Estimates, from a fitted model

For each compound: ML-estimated volume per atom V₀ [Å³/atom]; ML-estimated formation enthalpy [eV per atom]; ML-estimated highest phonon frequency [cm⁻¹]; ML-estimated volume modulus [GPa]; ML-estimated heat conductivity [W/(cm K)]
P0.12N2.88H3CuS3O3Cl [Pa-3, #205]: 13.5 -0.35 2728 18 0.017
NaNbTe2 [P6_3/mmc, #194]: 25 -0.78 263 50 0.028
MnFePd2: 14.3 -0.27 240 140 0.40
Ba2AgWO6: 14.4 -2.4 840 120 0.019
FO3RbS: 17.0 -2.0 1193 17 0.010
K3ZnO2: 21 -1.4 467 34 0.018
LiLaO2: 13.4 -3.1 564 100 0.029
NaGdSe2O8: 13.5 -1.7 901 66 0.024
TaH4C2Br4O2 [Pca2_1, #29]: 18.1 -0.8 2926 11 0.013
CdSnSe: 26 -0.39 167 45 0.09
LiNiAsH2O5: 9.9 -1.5 2231 62 0.027
PrCuNi2: 16.1 -0.25 248 100 0.21
Na5HoZr2S8: 22 -1.8 340 42 0.014
ZnH5V5SeFO3: 9.8 -1.3 1413 100 0.023
SrB2H14N2: 9.5 -0.34 2878 16 0.020
SrSc2Si3O10: 12.0 -3.5 1063 130 0.038
Co3Sb9SeO9: 18.4 -1.1 622 57 0.021
Ag2TeO4: 14.0 -0.75 731 80 0.015
Rb3I5Pb: 46 -1.3 112 10 0.0037
CsMn7In6O25: 11.6 -1.9 747 180 0.035
Sr3Al4In2O12: 13.6 -3.1 828 110 0.029
LiNb4Tl3P2O17: 14.2 -2.5 1161 70 0.011
Sr2Pt3O8: 14.0 -1.5 620 120 0.065
Rh2Co12P7: 11.3 -0.57 445 210 0.034
Sr4SnO6: 15.4 -2.9 603 100 0.020
Cu3IrS5Tl2: 19.9 -0.35 370 55 0.009
TlCdIn2BSe7: 27 -0.50 635 30 0.0058
Dy3Si4Ni29B10: 10.8 -0.47 626 200 0.14
Ba3H2S2F4: 19.1 -2.8 1580 40 0.016
Sr3La2Cu2O8: 14.3 -2.7 583 110 0.030
Ba0.94Ca0.06Br2: 34 -2.6 138 26 0.0078
Na3AlN2: 13.7 -0.61 673 65 0.042